Throughout this document, values are a machine-learned model's estimates of what the named functional would produce, not calculations or measurements. Some random noise has been added.

Estimated neutral-interstitial binding energy for the Zn_i defect trapped by the vacancy-centred Mg2V cluster in Ge (ML-HSE06): 2.1 eV.
System: the Cr_i defect bound to a vacancy with four S on neighbouring lattice sites in Si-I; functional: ML-HSE06; sequential binding energy (energy with which the preformed neutral cluster holds one further neutral interstitial): about 0.0 eV.
In the ML-HSE06 description of a N-on-O substitution neighboring an interstitial Cl atom in hexagonal La$_{2}$O$_{3}$, the binding energy of the complex (positive means attraction) for neutral pair from neutral constituents is 0.1 eV.
For the Sc_{i}–Cl_{i} pair in theta-Al2O3, the ML-HSE06 binding energy Eb (neutral defects, positive if bound) is 6.04 eV.
